Crystal; Symmetry; System; Theory; Remark; Result
wurtz-stannite AgCd2GaS4; -; Mg_Ga defect, growth conditions most conducive to defect formation; ML-r2SCAN with HSE06 band edges; further charges may be stable; formation energy with Fermi level in mid gap 0.50 eV
Ba2 O6 Pu1 Ti1; Fm-3m; Li_i defect; an ML model of the study of a defect (r2SCAN, against HSE06's band edges); further charges may be stable; defect's formation energy in mid-gap, under the growth that favours it 0.46 eV
Cl2 Mg1; Fm-3m; Ho_Mg defect, growth conditions most conducive to defect formation; ML-r2SCAN with HSE06 band edges; further charges may be stable; formation energy with Fermi level in mid gap -0.71 eV
MgZr3Sn3O13; P63; interstitial Na; an ML model of the study of a defect (r2SCAN, against HSE06's band edges, with one trapped carrier's self-interaction removed); further charges may be stable; defect's formation energy in mid-gap, under the growth that favours it 0.74 eV
As1 Nb1 O5; P2_12_12_1; V_O defect, growth conditions most conducive to defect formation; ML-r2SCAN with HSE06 band edges; further charges may be stable; formation energy with Fermi level in mid gap 0.32 eV
ordered MgTe0.75Se0.25; Pmm2; N_Se defect; an ML model of the study of a defect (r2SCAN+rVV10, against HSE06's band edges, with one trapped carrier's self-interaction removed); further charges may be stable; defect's formation energy in mid-gap, under the growth that favours it 1.12 eV
Ag2 Cd1 Se3 Si1 Te1; Cm; Li_Cd defect, growth conditions most conducive to defect formation; ML-r2SCAN+rVV10 with HSE06 band edges; further charges may be stable; formation energy with Fermi level in mid gap 0.02 eV
h-YInO3; -; N_O defect, growth conditions most conducive to defect formation; ML-r2SCAN with HSE06 band edges; further charges may be stable; formation energy with Fermi level in mid gap 2.84 eV
Ba2YAmO6; Fm-3m; interstitial O, in the growth that favours it most; ML-r2SCAN with HSE06 band edges; further charges may be stable; formation energy with Fermi level in mid gap 1.69 eV
Cs1 Pt2 Se3; R-3m; Mg_i defect; an ML model of the study of a defect (r2SCAN+rVV10, against HSE06's band edges); further charges may be stable; defect's formation energy in mid-gap, under the growth that favours it 2.28 eV
Bi2SiO5; Cmc21; Sb on Bi's site, in the growth that favours it most; ML-r2SCAN with HSE06 band edges; further charges may be stable; formation energy with Fermi level in mid gap 0.74 eV
YSc3O6; P21/m; Pd on Sc's site, in the growth that favours it most; ML-r2SCAN with HSE06 band edges; further charges may be stable; formation energy with Fermi level in mid gap 0.99 eV
Be1 Dy4 O8 Zn3; P1; Dy_Zn defect, growth conditions most conducive to defect formation; ML-r2SCAN with HSE06 band edges; further charges may be stable; formation energy with Fermi level in mid gap 2.51 eV
BaSnS3; Pnma; interstitial Sn, in the growth that favours it most; ML-r2SCAN with HSE06 band edges; further charges may be stable; formation energy with Fermi level in mid gap 1.64 eV
C6H5K2NaO7; P-1; Pd_i defect, growth conditions most conducive to defect formation; ML-r2SCAN with HSE06 band edges; further charges may be stable; formation energy with Fermi level in mid gap 2.88 eV
MgAs2; I4122; Se on As's site, in the growth that favours it most; ML-r2SCAN with HSE06 band edges; further charges may be stable; formation energy with Fermi level in mid gap 1.43 eV
As2 Ge1 Se4; R-3m; Ag_i defect; an ML model of the study of a defect (r2SCAN+rVV10, against HSE06's band edges); further charges may be stable; defect's formation energy in mid-gap, under the growth that favours it 0.87 eV
PdPS; Pbcn; P vacancy, in the growth that favours it most; ML-r2SCAN+rVV10 with HSE06 band edges; further charges may be stable; formation energy with Fermi level in mid gap 2.32 eV
Al27 N1 P26; F-43m; Al_P defect, growth conditions most conducive to defect formation; ML-r2SCAN with HSE06 band edges; further charges may be stable; formation energy with Fermi level in mid gap 3.01 eV
ZnIn4P4Se; R3m; C on P's site, in the growth that favours it most; ML-r2SCAN+rVV10 with HSE06 band edges; further charges may be stable; formation energy with Fermi level in mid gap 1.99 eV
CS2O3F2; P3121; O on F's site, in the growth that favours it most; ML-r2SCAN+rVV10 with HSE06 band edges; further charges may be stable; formation energy with Fermi level in mid gap 0.41 eV
Ge1 Sr2; Pnma; Sr_i defect, growth conditions most conducive to defect formation; ML-r2SCAN with HSE06 band edges; further charges may be stable; formation energy with Fermi level in mid gap 2.11 eV
Al1 As2 Na3; P-1; Al_i defect, growth conditions most conducive to defect formation; ML-r2SCAN+rVV10 with HSE06 band edges; further charges may be stable; formation energy with Fermi level in mid gap 1.70 eV
Ge1 Se2; P2_1/c; O_Se defect, growth conditions most conducive to defect formation; ML-r2SCAN+rVV10 with HSE06 band edges; further charges may be stable; formation energy with Fermi level in mid gap 0.47 eV
N1 O1 S2 Y3; C2/m; Mg_Y defect, growth conditions most conducive to defect formation; ML-r2SCAN with HSE06 band edges; further charges may be stable; formation energy with Fermi level in mid gap 1.63 eV
Ca1 Sb2 Zn2; P-3m1; Zn_Ca defect, growth conditions most conducive to defect formation; ML-r2SCAN+rVV10 with HSE06 band edges; further charges may be stable; formation energy with Fermi level in mid gap 0.68 eV
F1 P1 Sr1 Zn1; P4/nmm; Sc_Sr defect, growth conditions most conducive to defect formation; ML-r2SCAN with HSE06 band edges; further charges may be stable; formation energy with Fermi level in mid gap 1.08 eV
I1 La3 O8; Cmcm; F_O defect, growth conditions most conducive to defect formation; ML-r2SCAN with HSE06 band edges; further charges may be stable; formation energy with Fermi level in mid gap 0.73 eV
Ba1 O2 Se2 Sr1 Zn2; P3m1; La_Ba defect, growth conditions most conducive to defect formation; ML-r2SCAN with HSE06 band edges; further charges may be stable; formation energy with Fermi level in mid gap -0.70 eV
ZnTa2O6; P42/mnm; Ta vacancy, in the growth that favours it most; ML-r2SCAN with HSE06 band edges; further charges may be stable; formation energy with Fermi level in mid gap 4.15 eV
O12 S1 Sc6; R-3; S_i defect, growth conditions most conducive to defect formation; ML-r2SCAN with HSE06 band edges; further charges may be stable; formation energy with Fermi level in mid gap 5.53 eV
orthorhombic La2TiO5; -; C_O defect, growth conditions most conducive to defect formation; ML-r2SCAN with HSE06 band edges; further charges may be stable; formation energy with Fermi level in mid gap 2.32 eV